A fitted model's guesses (not calculations).

With ML-hybrid DFT (HSE06), we obtain for a (100) slab of copper tin fluoride (CuSnF6) in P-1, No. 2 (from the bulk band edges) an E_vac − E_VBM of 10.29 eV.
With an ML model of a dielectric-dependent hybrid with spin–orbit coupling, we obtain for La0.5Bi0.5AlO3/BaGeO3 on SrTiO3(001) (remark: this method failed a lab check) a conduction band offset of the second layer with respect to the first layer of -2.70 eV.
With ML-r²SCAN+rVV10, we obtain for P63mc BeO(11-20) on P4mm BaTiO3(100) (remark: this method failed a lab check) a work of interfacial separation of 1.39 J m⁻².
Calculations on HfO2–TiO2–BaO glass (45 mol% HfO2, 28 mol% TiO2, 27 mol% BaO) with ML-DFT (r2SCAN) (remark: a learned potential made the glass) yield an ε_s of 17.2.